We used a machine-learned model to estimate what the named method would give for every value below; these are not calculations or measurements. Some random noise has been added.

For the complex binding energy (energy cost of separating the pair) for neutral pair from neutral constituents of a pair made of an As-for-O substitution and a Pt-for-Ce substitution in fluorite CeO2, ML-HSE06 hybrid DFT yields 4.1 eV.
For Mg on In's site next to interstitial Pd in CuAu-I ordered InGaAs2 (P-4m2, an ordered alloy), we find the ML-HSE06 hybrid DFT binding energy Eb (neutral pair from neutral constituents, positive = bound) to be 0.9 eV.
According to ML-HSE06 hybrid DFT, the binding energy (positive if they attract) (between neutral defects) for H on O's site next to interstitial Pd in hexagonal La2O3 (P-3m1) equals about 4.2 eV.
Within ML-HSE06 hybrid DFT, the binding energy Eb for neutral defects (energy released on pairing) for W on Al's site next to interstitial Zr in rhombohedral LaAlO3 (R-3c) comes to about 1.49 eV.
Evaluating the binding energy (positive if they attract) (between neutral defects) for As on Hf's site next to H on O's site in monoclinic HfO2 (P21/c) with ML-HSE06 hybrid DFT gives 3.7 eV.
Our ML-HSE06 hybrid DFT estimate of the Eb (isolated defects minus complex) for neutral defects for a complex of a sodium atom occupying a copper lattice site and a sulfur atom occupying an oxygen lattice site (Na_Cu–S_O) in Cu2O (Pn-3m) is about -0.2 eV.
We consider an O interstitial defect adjacent to a substitutional O impurity at the As site in AlAs, for which the ML-HSE06 hybrid DFT pair binding energy (energy released on pairing) for neutral pair from neutral constituents is 3.08 eV.
Checked the ML-HSE06 hybrid DFT pair binding energy (neutral pair from neutral constituents, energy cost of separating the pair) for the Cu–Nb complex (Cu_i–Nb_Sn) in tetragonal OSn and got 1.0 eV.
The short answer is that the ML-HSE06 hybrid DFT defect-defect binding energy for H at a site normally held by Mo paired with a vacant Mo site at nearest-neighbour distance in 1L-MoTe$_{2}$ (remark: all defects neutral) is 1.35 eV.
